cubic Ce<sub>6</sub>Pd<sub>6</sub>P<sub>17</sub> (I-43m, no. 217)
functional: ML-r²SCAN
shear modulus G: 57 GPa

hexagonal MgAl<sub>5</sub> (P6<sub>3</sub>/mmc, no. 194)
functional: ML-r²SCAN
shear modulus G: 28.4 GPa

Al8Ir2Ge (P6/mmm)
functional: ML-r²SCAN
shear modulus G: 59 GPa

hexagonal HoV<sub>6</sub>Ge<sub>6</sub> (P6/mmm, no. 191)
functional: ML-r²SCAN
shear modulus G: 115 GPa

monoclinic La<sub>2</sub>AlGa<sub>3</sub>Sn<sub>4</sub> (Pm, no. 6)
functional: ML-r²SCAN
shear modulus G: 24.2 GPa

orthorhombic CaYGa<sub>3</sub> (Cmcm, no. 63)
functional: ML-r²SCAN
shear modulus G: 45.1 GPa

orthorhombic Pt<sub>4</sub>Pd (Immm, no. 71)
functional: ML-r2SCAN+rVV10
shear modulus G: 64 GPa

Ga8SbAs7 (F-43m)
functional: ML-r²SCAN
shear modulus G: 45.2 GPa

tetragonal NaAuS (P4/nmm, no. 129)
functional: ML-r²SCAN
shear modulus G: 10.1 GPa

tetragonal YZr<sub>2</sub>Ti<sub>2</sub>GaPd<sub>6</sub> (P4/mmm, no. 123)
functional: ML-r²SCAN
shear modulus G: 32.3 GPa

tetragonal Cs<sub>2</sub>(OH)Br (I-4m2, no. 119)
functional: ML-r²SCAN
shear modulus G: 6.2 GPa

monoclinic CuCo<sub>4</sub>O<sub>5</sub> (P2/m, no. 10)
functional: ML-r2SCAN+U
shear modulus G: 66 GPa

CaCo2Pt10Sn3 (P4/mmm)
functional: ML-r²SCAN
shear modulus G: 67 GPa

hexagonal ruthenium monosilicide (P-6m2, no. 187)
functional: ML-r²SCAN
shear modulus G: 109 GPa

orthorhombic niobium monoselenide (Imm2, no. 44)
functional: ML-r²SCAN
shear modulus G: 81 GPa

CaZnPb3F10 (P-6)
functional: ML-r²SCAN
shear modulus G: 26.5 GPa